Learned estimates of DFT results for possibly hypothetical materials (not calculations):

Within ML-r²SCAN, ErGa4Mn4Si4 [I4/mmm, no. 139] is found to have an E_form of -0.3 eV/atom.
Within ML-r²SCAN, the Hf–Sr exchange defect in HfPt2Sr [P4/mmm, no. 123] (charge: 0) is found to have a close anti-site pair energy of 1.9 eV.
Ba2Ca2Re3O3F7 [Imma] was studied in ML-r²SCAN, where its estimated bandgap equals 0.8 eV.
Within ML-r2SCAN+U, Ni5Rh2O8 [P312] is found to have a hole mass of 4 mₑ.
Within ML-r²SCAN, Bi3O3S [P-31m, no. 162] is found to have a room-temperature resistivity of 93 μΩ·cm.
Within ML-r²SCAN, BaCCd [Pnma, no. 62] is found to have an ωp of 2.7 eV.
Within ML-r2SCAN+rVV10, I4/mmm SrGa4 (112) grown on P4_12_12 TeO2 (100) (remark: this method failed a lab check) is found to have an ideal work of separation of 1.2 J/m^2.
Ge4O4Se5SiTe [C2, no. 5] was studied in ML-HSE06, where its ε_inf equals 4.4.